Machine-learning estimates, not calculations

When a film of cubic LiTl(100) on cubic TmAu(100) is calculated with estimated r2SCAN+rVV10, the interfacial work of separation is 2.3 J/m2.

When a film of orthorhombic Pd3Te2(010) on hexagonal WC(10-11) is calculated with estimated r2SCAN+rVV10, the interfacial work of separation is 3.1 J/m2.

When Pm-3n V3Si(110) on Pnnm Ti2Se(100) is calculated with estimated r2SCAN+rVV10, the interfacial work of separation is 4 J/m2.

When I-42m Cu2CdSnTe4(001) on Fm-3m CsF(100) is calculated with estimated r2SCAN+rVV10, the interfacial work of separation is 0.3 J/m2.

We ran estimated r2SCAN+rVV10 on a film of tetragonal CaWO4(001) on orthorhombic Rh2O3(100) and found that its interfacial work of separation is 2 J/m2.

When a film of hexagonal Zr5Si3(10-10) on tetragonal Pt2Si(112) is calculated with estimated r2SCAN+rVV10, the interfacial work of separation is 4 J/m2.